Estimated by a model fitted to DFT

1. ScSi(010) deposited on Bi₂TeO₆(010): ML-estimated r2SCAN+rVV10 (remark: this method failed a lab check: work of separation) interface separation energy 3.1 J m⁻²
2. R-3m As(0001) on I4/mmm In(001): ML-estimated r2SCAN+rVV10 interface separation energy 0.5 J m⁻²
3. TiRe(100) deposited on CsGeI₃(112̄0): ML-estimated r2SCAN+rVV10 (remark: this method failed a lab check: work of separation) interface separation energy 1.9 J m⁻²
4. Ni₃Sn₄(001) deposited on SrN₆(011): ML-estimated r2SCAN+rVV10 (remark: this method failed a lab check: work of separation) interface separation energy 0.6 J m⁻²
5. C2/m TaSb2(10-1) on Pm-3m ThTe(111): ML-estimated r2SCAN+rVV10 interface separation energy 2.3 J m⁻²
6. NiAl(110) on TiSi2(001) (C54 structure): ML-estimated r2SCAN+rVV10 (remark: this method has passed no lab check, and failed one on pairs that react) work of interfacial separation per unit area 3.2 J m⁻²
7. rhombohedral CuAlO₂(011̄2) deposited on InGaO₃(112̄0): ML-estimated r2SCAN+rVV10 interface separation energy 1.2 J m⁻²
8. ThIr₅(101̄0) deposited on InF₃(0001): ML-estimated r2SCAN+rVV10 (remark: this method failed a lab check: work of separation) interface separation energy 2.2 J m⁻²
9. ScS(100) deposited on LaPt₂(100): ML-estimated r2SCAN+rVV10 interface separation energy 1.6 J m⁻²
10. W₅Si₃(110) deposited on ThTe(110): ML-estimated r2SCAN+rVV10 interface separation energy 2.5 J m⁻²
11. LaH₂(110) deposited on PrScO₃(100): ML-estimated r2SCAN+rVV10 (remark: this method failed a lab check: work of separation) interface separation energy 1.3 J m⁻²
12. FeNi(001) deposited on HfSiO₄(101): ML-estimated r2SCAN+rVV10 (remark: this method failed a lab check: work of separation) interface separation energy 1.6 J m⁻²
13. Cr₂AlC(101̄0) deposited on CoSn₂(101): ML-estimated r2SCAN+rVV10 interface separation energy 1.8 J m⁻²
14. Ir₂P(100) deposited on SrPd₂(111): ML-estimated r2SCAN+rVV10 interface separation energy 2.9 J m⁻²
15. Sn(100) on a rhombohedral perovskite-type LaAlO₃(101̄0) substrate: ML-estimated r2SCAN+rVV10 (remark: this method failed a lab check: a work of adhesion's change between two substrates) work of interfacial separation per unit area 0.7 J m⁻²
16. Pd(001) on a β-NaFeO2-type LiGaO₂(010) substrate: ML-estimated r2SCAN+rVV10 (remark: this method failed a lab check: a work of adhesion's change between two substrates) work of interfacial separation per unit area 1.5 J m⁻²